Approximate values from a learned model (not simulated directly)

Crystal; Functional; Result
In0.1875Ga0.8125As0.6875Sb0.3125/AlAs1−xSbx (x = 0.875) heterostructure on a (001) GaSb substrate; ML-HSE06 + spin-orbit coupling; estimated band gap Eg of In0.1875Ga0.8125As0.6875Sb0.3125 0.221 eV
GaAs/In0.5625Al0.4375As on GaAs(110); ML-HSE06 + spin-orbit coupling; estimated band gap Eg of GaAs 1.30 eV
Si/In0.5Al0.3125Ga0.1875P on Si0.75Ge0.25(001); ML-HSE06 + spin-orbit coupling; estimated band gap Eg of Si 1.05 eV
InAs/Si0.15625Ge0.84375 on Ge0.875Sn0.125(110); ML-HSE06 + spin-orbit coupling; estimated band gap Eg of InAs 0.345 eV